Estimated by a model fitted to DFT

ordered Hf0.5Zr0.5O2 (Pc, #7), vacancy-Lu pair (V_Hf–Lu_Zr), chemically ordered alloy by surrogate HSE (remark: shallow levels aren't counted) -> (2-/1-) charge transition level above the VBM 1.86 eV
alpha-Al2O3 (R-3c), Ca on Al's site next to interstitial F by ML-estimated HSE -> complex binding energy (energy released on pairing) for EF at the VBM 0.53 eV
cubic diamond (carbon), Sb-P pair (Sb_C–P_C) by estimated HSE -> complex binding energy (energy released on pairing) for (P_C–Sb_C) (q = -1) from P_C (q = 0) + Sb_C (q = +1) + 2 e⁻ 0.76 eV
rutile tin(IV) oxide (P42/mnm, #136), Mg-La pair (Mg_Sn–La_Sn) by surrogate HSE (remark: shallow levels aren't counted) -> (3-/2-) charge transition level above the VBM 2.2 eV
monoclinic HfO2 (P21/c), Ag on Hf's site next to W on Hf's site by ML-predicted HSE (remark: shallow levels aren't counted) -> (2-/1-) charge transition level above the VBM 3.57 eV
cubic yttrium sesquioxide (Ia-3, #206), Mo-Ga pair (Mo_Y–Ga_Y) by ML-estimated HSE -> complex binding energy (energy released on pairing) for neutral defects 0.32 eV
GaN (gallium mononitride), Li-vacancy pair (Li_i–V_Ga) by ML-estimated HSE (remark: shallow levels aren't counted) -> (0/1+) charge transition level below the CBM 2.53 eV
tetragonal strontium titanium trioxide (I4/mcm, #140), In-Ga pair (In_Ti–Ga_Sr) by ML-HSE (remark: shallow levels aren't counted) -> (0/1+) charge transition level above the VBM 0.4 eV
GaAs (gallium monoarsenide), Mg-C pair (Mg_Ga–C_As) by ML-estimated HSE -> complex binding energy (energy released on pairing) for EF at the CBM -0.15 eV
diamond cubic Si (Fd-3m), interstitial K next to interstitial vanadium (V, which isn't a vacancy) by estimated HSE (remark: shallow levels aren't counted) -> (0/1+) charge transition level above the VBM 1.02 eV
2H-MoS2 (P63/mmc), In on Mo's site next to Se on S's site by ML-HSE -> complex binding energy (energy released on pairing) for neutral defects -0.03 eV
anatase (titanium(IV) oxide), F-Br pair (F_i–Br_O) by ML-HSE (remark: shallow levels aren't counted) -> (3+/4+) charge transition level above the VBM 0.73 eV